- lead(100)/1L zirconium trisulfide: ML-r2SCAN+rVV10 unrelaxed interfacial cleavage energy 0.36 J m-2
- LuTaO$_4$(11-1) surface [C2/c], from the bulk band edges: ML-r2SCAN ionization potential 5.91 eV
- amorphous In68Mg32 oxide: ML-r2SCAN+rVV10 (remark: a learned potential made the glass) E-modulus 114 GPa
- NbO(PO$_4$) [P2$_1$/c]: ML-r2SCAN bulk modulus 76 GPa
- KAlO$_3$ [P6$_3$/mmc], neutral missing oxygen atom (V$_{\mathrm{O}}$), O-rich: ML-r2SCAN ΔE$_f$ 0.66 eV
- HfS$_3$ [P2$_1$/m], phosphorus at the sulfur position (P$_{\mathrm{S}}$), in the growth that favours it most: ML-r2SCAN+rVV10 with HSE06 band edges (remark: further charges may be stable) E$_{form}$ (E$_F$ at midgap) 2.03 eV
- NiPt$_2$ [P-3m1]: ML-r2SCAN+rVV10 modulus of elasticity in shear 98 GPa
- Y$_2$MgSiO$_6$ [R-3]: ML-r2SCAN hole effective mass 1.68 m₀
- Sr$_2$ZnSi$_3$(010) surface [Fmmm]: ML-r2SCAN meta-GGA (r2SCAN) adsorption energy for *F -2.81 eV
- matlockite-type neodymium oxychloride (001)/orthorhombic ScAlN$_2$(110) [wurtzite (10-10)], fit 2: ML-r2SCAN+rVV10 with HSE06 band edges (remark: 4f levels left out) valence band offset (NdOCl relative to ScAlN$_2$) -2.68 eV
- In2Ti2O7 [C2/m], Cl on O's site: ML-r2SCAN with HSE06 band edges (remark: further charges may be stable) (0/+1) defect level above the top of the valence band 3.94 eV
- BaSr$_3$Ga$_8$ [P3m1]: ML-r2SCAN bare plasma frequency ω$_{pl}$ 3.80 eV
- Ce$_2$CoSi$_3$ [P6/mmm]: ML-r2SCAN bare plasma frequency ω$_{pl}$ 1.61 eV
- niobium carbide (100)/1L platinum diselenide: ML-r2SCAN+rVV10 with HSE06 band edges (remark: this method failed a lab check) E$_c$ − E$_F$ at the interface 0.55 eV
- Ba$_2$InVO$_6$(111) surface [Fm-3m], from the bulk band edges: ML-HSE06 ionization potential 5.14 eV
- KLiAg$_6$S$_4$(01-15) surface [R-3m]: ML-r2SCAN ionization potential 4.94 eV